| Formula | Theory | Remark | Ideal work of separation (W_sep) [J/m^2] |
|---|---|---|---|
| Na(110) on top of Al₂O₃(100) (β-gallia structure) | ML-r2SCAN+rVV10 | this method failed a lab check | 0.30 |
| CuZn(110) on top of Ru-ended RuSi(111) (caesium chloride type) | ML-r2SCAN+rVV10 | this method failed a lab check | 2.84 |